| Crystal | Space group | Functional | Remark | Result |
|---|---|---|---|---|
| Sc$_{3}$Au$_{2}$Se | Immm | ML-GGA-PBEsol | - | ΔH$_{f}$ -1.03 eV atom⁻¹ |
| hexagonal La$_{10}$Si$_{8}$O$_{3}$(10-10) deposited on cubic Pm(111) | - | ML-r2SCAN+rVV10 | this method failed a lab check | ideal work of separation 1.99 J/m² |